Machine-learning estimates, not calculations

Q: What does ML-estimated r²SCAN+rVV10 give for Mg(0001) on a ZrIr3(100) substrate?
A: The work of separation is 4.09 J/m^2.

Task: estimate the ML-estimated r²SCAN+rVV10 result for Be(10-11) on a TaNi2(001) substrate.
Answer: work of separation 4.33 J/m^2

Task: estimate the ML-estimated r²SCAN+rVV10 result for Pm-3m HoRh(100) on I41/amd YSi2(001).
Answer: work of separation 4.1 J/m^2

Q: What does ML-estimated r²SCAN+rVV10 give for ZrH2(101) on a ZrSe2(0001) substrate (remark: this method failed a lab check: work of separation)?
A: The work of separation is 0.8 J/m^2.

Q: What does ML-estimated r²SCAN+rVV10 give for Fd-3m YRh2(111) on Fd-3m NdMg2(111)?
A: The work of separation is 2.92 J/m^2.

Q: What does ML-estimated r²SCAN+rVV10 give for Rh(100) on a MgCu2(110) substrate?
A: The work of separation is 3.94 J/m^2.

Q: What does ML-estimated r²SCAN+rVV10 give for NbAs(101) on a Be(10-11) substrate?
A: The work of separation is 2.79 J/m^2.

Q: What does ML-estimated r²SCAN+rVV10 give for VB2(10-11) on a Ta2Ni(110) substrate?
A: The work of separation is 4.78 J/m^2.

Q: What does ML-estimated r²SCAN+rVV10 give for Cr2AlC(0001) on a tetragonal MoO2(101) substrate?
A: The work of separation is 3.58 J/m^2.

Task: estimate the ML-estimated r²SCAN+rVV10 result for Hf2Si(101) on a LaRh(010) substrate.
Answer: work of separation 2.35 J/m^2

Task: estimate the ML-estimated r²SCAN+rVV10 result for Pm-3m Cu3Au(100) on P6/mmm AlB2(0001).
Answer: work of separation 3.61 J/m^2

Q: What does ML-estimated r²SCAN+rVV10 give for Hf3Te2(001) on a ZnCl2(100) substrate (remark: this method failed a lab check: work of separation)?
A: The work of separation is 0.3 J/m^2.

Q: What does ML-estimated r²SCAN+rVV10 give for HfW2(100) on a PdSi(011) substrate?
A: The work of separation is 4.38 J/m^2.

Q: What does ML-estimated r²SCAN+rVV10 give for Ag(111) on an Ag3Sn(001) substrate?
A: The work of separation is 1.98 J/m^2.

Q: What does ML-estimated r²SCAN+rVV10 give for cubic TaN(100) on a V2B3(010) substrate?
A: The work of separation is 5.86 J/m^2.

Q: What does ML-estimated r²SCAN+rVV10 give for IrGe4(10-11) on a BaS(100) substrate (remark: this method failed a lab check: work of separation)?
A: The work of separation is 0.72 J/m^2.

Task: estimate the ML-estimated r²SCAN+rVV10 result for P63/mmc WSe2(0001) on I41/amd ScPO4(100).
Answer: work of separation 0.32 J/m^2

Task: estimate the ML-estimated r²SCAN+rVV10 result for CaHBr(001) on a LiCl(100) substrate.
Answer: work of separation 0.19 J/m^2

Q: What does ML-estimated r²SCAN+rVV10 give for P-6m2 MoC(11-20) on P4/mmm SrNb4O6(001)?
A: The work of separation is 1.8 J/m^2.

Q: What does ML-estimated r²SCAN+rVV10 give for I4/m Ti5Te4(110) on Cmcm ScGe2(001)?
A: The work of separation is 1.36 J/m^2.

Q: What does ML-estimated r²SCAN+rVV10 give for NaBr(100) on a LaN(100) substrate?
A: The work of separation is 0.35 J/m^2.

Task: estimate the ML-estimated r²SCAN+rVV10 result for Pd(111) on a Th3Sb4(110) substrate (remark: this method failed a lab check: work of separation).
Answer: work of separation 3.24 J/m^2

Q: What does ML-estimated r²SCAN+rVV10 give for Sn(100) on a Zr2Si(101) substrate?
A: The work of separation is 2.49 J/m^2.

Task: estimate the ML-estimated r²SCAN+rVV10 result for TiB2(10-11) on an Ag(100) substrate.
Answer: work of separation 2.28 J/m^2